Rough figures, taken from calculations and perturbed at random

approximate HSE06 gives a nearest-neighbor W_Hf–Sn_Hf pair in monoclinic hafnium oxide in P21/c an ε(+/0) − E_v of 3.47 eV.

approximate HSE06 gives a nearest-neighbor Ti_Al–Ca_Al pair in alpha-alumina in R-3c an ε(2+/+) − E_v of -0.06 eV.

approximate HSE06 gives a nearest-neighbor V_Ga–Li_Zn pair in IGZO (InGaZnO4) in P2/m (an ordered alloy) (remark: Li_Zn–v_Ga(0) can rearrange into a lower defect; the host may rearrange around Li_Zn–v_Ga(-1); Li_Zn–v_Ga can rearrange into a lower defect) an ε(0/-) − E_v of 1.43 eV.

approximate HSE06 predicts that a nearest-neighbor Zn_Al–Hf_Al pair in wurtzite aluminum nitride in P63mc (remark: at or just beyond a band edge in HSE06) has an ε(-/2-) − E_v of 6.48 eV.

approximate HSE06 predicts that a nearest-neighbor V_Mg–N_O pair in rock-salt magnesium oxide (remark: N_O–v_Mg can rearrange into a lower defect) has an ε(-/2-) − E_v of 2.16 eV.

approximate HSE06 predicts that Ga on Hf's site in HfZrO4 in Pc (an ordered alloy) (remark: the host may rearrange around Ga_Hf(+1)) has an ε(+/0) − E_v of 0.54 eV.

approximate HSE06 predicts that a nearest-neighbor S_O–C_Si pair in alpha-quartz silica (remark: C_Si–S_O(-2) can rearrange into a lower defect; some electrons of C_Si–S_O(-2) may be the host's own; C_Si–S_O can rearrange into a lower defect; the host may rearrange around C_Si–S_O(-2)) has an ε(-/2-) − E_v of 7.48 eV.

approximate HSE06 predicts that a V_Ga center in beta-gallium oxide (remark: the host may rearrange around v_Ga(-2); v_Ga can rearrange into a lower defect) has an ε(-/2-) − E_v of 2.24 eV.

approximate HSE06 predicts that an Y_Zr center in zircon-type ZrSiO4 has an ε(+/0) − E_v of 0.21 eV.